Output of a DFT surrogate for known or invented materials (not first-principles results):

We ran ML-r²SCAN on (Li,Sr)Ox-inserted amorphous SiO2/HfO2 (inserted cations: 50% Li, 50% Sr) (remark: a learned potential made the glass; this method failed a lab check; the HfO2 is largely crystalline) and found that its threshold voltage shift is -1.05 V.

When a missing Sn atom (V_Sn) in Hf7SnO16 (No. 1) (in the growth that favours it most) is calculated with ML-r2SCAN with HSE06 band edges (remark: further charges may be stable), the ΔHf (EF = E_VBM + Eg/2) is 2.6 eV.

We ran ML-r²SCAN on (Nd,Be)Ox-inserted amorphous SiO2/HfO2 (inserted cations: 50% Nd, 50% Be) (remark: a learned potential made the glass; this method failed a lab check; the HfO2 is largely crystalline) and found that its threshold voltage shift is -0.32 V.

When Ba3SrPb2O6 (No. 164) is calculated with ML-r²SCAN, the average electron effective mass is 0.8 mₑ.

We ran ML-r2SCAN+rVV10 on silver (001) deposited on C40-type vanadium disilicide (11−21) (remark: this method failed a lab check) and found that its W_sep is 2.0 J/m2.

We ran ML-r2SCAN+rVV10 on VSn3Ge12Te6Se12 (No. 82) and found that its ΔHf is -0.2 eV/atom.

We ran ML-HSE06 on Sn on In's site in In2AsP (R3m) (remark: further charges may be stable) and found that its donor level (0/+1) above Ev is 0.8 eV.

We ran ML-r2SCAN+rVV10 on the (20-21) surface of CaTe (P63/mmc) and found that its E_vac − E_VBM is 4.8 eV.

When P4/nmm LaOF(001) on P42/nmc Nb4O5(100) is calculated with ML-r2SCAN+rVV10 (remark: this method failed a lab check), the W_sep is 1.9 J/m2.

When Mg on Ga's site in CaGa2S4 (Cccm) (in the growth that favours it most) is calculated with ML-r2SCAN with HSE06 band edges (remark: further charges may be stable), the ΔHf (EF = E_VBM + Eg/2) is 0.4 eV.

We ran ML-r²SCAN on BaInAg4 (P-6m2) and found that its bulk modulus K is 58 GPa.

We ran ML-r2SCAN+rVV10 with HSE06 band edges on monolayer germanium selenide contacted by hafnium (10-10) (remark: this method failed a lab check) and found that its n-type barrier height is 1.0 eV.

When amorphous Zn70Hf24In6 oxide is calculated with ML-r2SCAN+rVV10 (remark: a learned potential made the glass), the formation energy per atom (E_form) is -2.2 eV/atom.

We ran ML-r²SCAN on Sc3RuC4 on AlGaAs2(001) and found that its interfacial energy σ is -0.2 J/m2.

We ran ML-r2SCAN+rVV10 on a (010)-oriented surface of RuOsTe4 (No. 19) and found that its E_vac − E_VBM is 4.8 eV.

We ran ML-r2SCAN+rVV10 on Hf18H22I2N2O7 (C2) and found that its estimated E_gap is 0.0 eV.